Rough figures, taken from calculations and perturbed at random

## baddeleyite-type HfO$_2$, Lu$_{Hf}$–Cu$_{i}$
approximate HSE06 results
binding energy for Fermi level in the middle of the gap (energy cost of separating the pair): 0.52 eV

## aluminum nitride (AlN), C$_{N}$–Zn$_{Al}$
approximate HSE06 results
binding energy for C$_{N}^{0}$ + Zn$_{Al}^{0}$ -> (C$_{N}$-Zn$_{Al}$)$^{0}$ (energy cost of separating the pair): 0.51 eV